formula, space group, case, theory, defect formation enthalpy ΔH_f [eV]
Os3Nd2SrSi9, "I4mm, No. 107", "neutral V_{Nd}, Nd-rich conditions", ML-DFT-r2SCAN, 5.21
Ru2FeY6, "I4/mcm, No. 140", "neutral V_{Y}, Y-rich conditions", ML-DFT-r2SCAN, 2.04
CuAmBa8Ge2O16, "P-1, No. 2", "neutral V_{Am}, Am-rich conditions", ML-DFT-r2SCAN, 11.49
ZnMg4Se5, "P3m1, No. 156", "neutral V_{Se}, Se-rich conditions", ML-r2SCAN+rVV10, 3.93
Sc3Se4, "R-3m, No. 166", "neutral V_{Se}, Se-rich conditions", ML-r2SCAN+rVV10, 4.22
Y5K2Te, I4/mcm, "neutral Y vacancy, Y-rich", ML-DFT-r2SCAN, 0.95
SrFe2(SeO3)4, P2/m, "neutral O vacancy, O-rich", ML-r2SCAN+U, 2.46
Sc4N3, "C2/m, No. 12", "neutral V_{N}, N-rich conditions", ML-DFT-r2SCAN, 4.75